Within ML-r2SCAN, BaZn₃Ga₆Co₃ [No. 191] is found to have a resistivity–mean free path product along the best axis of 22 ×10⁻¹⁶ Ω m².
Within ML-r2SCAN, La₉Lu₇Cu₇SiSn₁₅ [No. 2] is found to have a resistivity–mean free path product along the best axis of 39 ×10⁻¹⁶ Ω m².
Within ML-r2SCAN, Ti4Cr3NiSb7 [P21] is found to have a resistivity–mean free path product along the best axis of 27 ×10⁻¹⁶ Ω m².
Within ML-r2SCAN, FeNi₄Cu₂ [No. 12] is found to have a resistivity–mean free path product along the best axis of 8 ×10⁻¹⁶ Ω m².
Sm2Y4V3In6Bi9 [Pmmm] was studied in ML-r2SCAN+rVV10, where its resistivity–mean free path product along the best axis equals 28 ×10⁻¹⁶ Ω m².
Within ML-r2SCAN, Zr2ScGe [Amm2] is found to have a resistivity–mean free path product along the best axis of 17 ×10⁻¹⁶ Ω m².
Sc₄Mg [No. 139] was studied in ML-r2SCAN, where its resistivity–mean free path product along the best axis equals 18 ×10⁻¹⁶ Ω m².
Within ML-r2SCAN, Zr₂TaGa₂ [No. 127] is found to have a resistivity–mean free path product along the best axis of 16 ×10⁻¹⁶ Ω m².
Sr2Bi4Pd2Rh [P2/m] was studied in ML-r2SCAN, where its resistivity–mean free path product along the best axis equals 18 ×10⁻¹⁶ Ω m².
Within ML-r2SCAN, Sm₂NaRe₂ [No. 127] is found to have a resistivity–mean free path product along the best axis of 17 ×10⁻¹⁶ Ω m².
Nb₃Mo₃SnSi [No. 146] was studied in ML-r2SCAN, where its resistivity–mean free path product along the best axis equals 22 ×10⁻¹⁶ Ω m².
Zr₄GeC₂S [No. 187] was studied in ML-r2SCAN, where its resistivity–mean free path product along the best axis equals 15 ×10⁻¹⁶ Ω m².